These calculated values have been blurred a little, so none is exact

[approximate r2SCAN meta-GGA] garnet Al5Y3O12, vacancy-mediated S diffusion on the O sublattice, q=+2: migration barrier (in all three dimensions) = 1.79 eV
[approximate r2SCAN meta-GGA] orthorhombic YF3, migration of the Zr interstitial, q=+2, unpaired electrons: 2 (remark: If the spin changes on the way, to 0 unpaired electrons, the barrier in r2SCAN could be as low as 1.15 eV, or lower if opposite spins part; If the spin changes on the way, to 0 unpaired electrons, the barrier in HSE06 could be as low as 1.09 eV, or lower if opposite spins part): migration barrier (along [0 1 0]) = 1.67 eV
[approximate r2SCAN meta-GGA] θ-Al2O3, migration of the Ni interstitial, q=+2, unpaired electrons: 2: migration barrier (along [0 1 0]) = 0.78 eV
[approximate HSE06 hybrid DFT] zinc blende GaP, migration of the Ru interstitial, q=+2 (remark: At the highest saddle the closed shell isn't the lowest electronic state; If the spin changes on the way, to 2 unpaired electrons, the barrier in r2SCAN in the smaller cell could be as low as 1.57 eV): migration barrier (in all three dimensions) = 2.2 eV
[approximate r2SCAN meta-GGA] MgO (Fm-3m), Sn migration by the interstitial mechanism, rock-salt, charge +4: migration barrier (in all three dimensions) = 3.61 eV
[approximate r2SCAN meta-GGA] α-quartz SiO2, migration of the C interstitial, q=0 (remark: The r2SCAN search in 72 sites also met a path whose top is at only about 2.5 eV; The lowest form's or the saddle's largest moves, in the smaller cell and then in HSE06, add up to over 0.8 Å, so HSE06's value is less sure): migration barrier (in all three dimensions) = 3.68 eV
[approximate HSE06 hybrid DFT] rutile SnO2, migration of the Ru interstitial, q=+3, unpaired electrons: 1 (remark: r2SCAN's barrier changed by -0.32 eV from the smaller supercell to the larger, so it may not be converged in the cell's size; If the spin changes on the way, to 3 unpaired electrons, the barrier in r2SCAN could be as low as 1.95 eV; If the spin changes on the way, to 3 unpaired electrons, the barrier in HSE06 could be as low as 2.03 eV): migration barrier (along [1 -1 0]) = 2.09 eV
[approximate r2SCAN meta-GGA] SiGe (F-43m), B migration by the interstitial mechanism, ordered zinc-blende, charge +1: migration barrier (in all three dimensions) = 0.67 eV
[approximate r2SCAN meta-GGA] HfO2 (P21/c), Pd migration by the interstitial mechanism, monoclinic, charge 0: migration barrier (within the (1 0 0) plane) = 2.39 eV
[approximate r2SCAN meta-GGA] fcc Al, vacancy-mediated Sn diffusion on the Al sublattice: migration barrier (in all three dimensions) = 0.58 eV
[approximate HSE06 hybrid DFT] 4H-SiC, migration of the Co interstitial, q=0, unpaired electrons: 1: migration barrier (within the (0 0 1) plane) = 1.6 eV
[approximate r2SCAN meta-GGA] bulk 2H-WS2, migration of the Au interstitial, q=+1 (remark: r2SCAN's barrier changed by -0.10 eV from the smaller supercell to the larger, so it may not be converged in the cell's size): migration barrier (within the (0 0 1) plane) = 0.46 eV
[approximate HSE06 hybrid DFT] zinc blende AlAs, vacancy-mediated N diffusion on the As sublattice, q=+1: migration barrier (in all three dimensions) = 3.11 eV
[approximate HSE06 hybrid DFT] zinc blende ZnSe, migration of the Li interstitial, q=+1: migration barrier (in all three dimensions) = 0.26 eV
[approximate HSE06 hybrid DFT] α-quartz GeO2, migration of the Ag interstitial, q=+1: migration barrier (along [0 0 1]) = 0.33 eV
[approximate r2SCAN meta-GGA] β-Si3N4, migration of the Ga interstitial, q=+1: migration barrier (along [0 0 1]) = 0.09 eV